| Formula | Space group | System | Theory | Remark | Result |
|---|---|---|---|---|---|
| FrRb2Ga9 | I-4m2, No. 119 | - | ML-r²SCAN, without spin-orbit coupling, averaged at 300 K, over all directions | - | direction-averaged hole mass 0.23 m₀ |
| Pd2CuIn | Fm-3m, No. 225 | - | ML-r2SCAN meta-GGA | - | ωp 7.4 eV |
| GaAs(110)/KMgF3(100) junction | - | - | ML-r²SCAN+rVV10 with HSE06 band edges | - | VBM of GaAs relative to KMgF3 4.4 eV |
| Al2Sn2Se5 | C2/m | - | ML-r²SCAN+rVV10 | - | me* 0.4 m₀ |
| Cs2Te3 | Cmc21, No. 36 | H_i center | ML-r²SCAN+rVV10 with HSE06 band edges | further charges may be stable | (+/0) CTL above the VBM 0.7 eV |
| Ni3RhGe4 | Pm, No. 6 | - | ML-r2SCAN meta-GGA | - | estimated electronic band gap 0.0 eV |
| amorphous Si78Ca16Y6 oxide | - | - | ML-r²SCAN with HSE06's shift | a learned potential made the glass; this method failed a lab check | estimated Tauc band gap 6.8 eV |
| Al4GeO8 | P-4m2 | Cl on O's site | ML-r²SCAN with HSE06 band edges | further charges may be stable | (+/0) CTL above the VBM 4.8 eV |
| amorphous B23C13Ti64 | - | - | ML-r2SCAN meta-GGA | a learned potential made the glass | energy of formation -0.4 eV/atom |
| CsK2Ho(PO4)2 | P-3m1, No. 164 | Zr_Ho center | ML-r²SCAN with HSE06 band edges | further charges may be stable; 4f levels left out | (0/−) CTL above the VBM 6.4 eV |
| TaRu/CdS(0001) | - | - | ML-r2SCAN meta-GGA | - | interfacial energy 0.2 J m-2 |
| Ba2Mg3CdN4 | P-42m, No. 111 | - | ML-r2SCAN meta-GGA | without LO-TO splitting | ω_max(Γ) 540 cm^-1 |